Estimated by a model fitted to DFT

| Compound | Space group | Case | Theory | Remark | Result |
|---|---|---|---|---|---|
| 3C-carborundum | F4̄3m | vacancy-Li pair (V_C–Liᵢ) | ML-estimated hybrid DFT (HSE06) | shallow levels aren't counted | (+/0) defect level above the top of the valence band 1.93 eV |
| wurtzite aluminium nitride | - | complex of a N vacancy and the vanadium interstitial | ML-hybrid DFT (HSE06) | - | binding energy for Fermi energy at the valence band edge (energy cost of separating the pair) -2.72 eV |
| baddeleyite-type hafnium dioxide | - | Si-Ni pair (Si_Hf–Niᵢ) | surrogate hybrid DFT (HSE06) | shallow levels aren't counted | (0/−) defect level below the bottom of the conduction band 0.93 eV |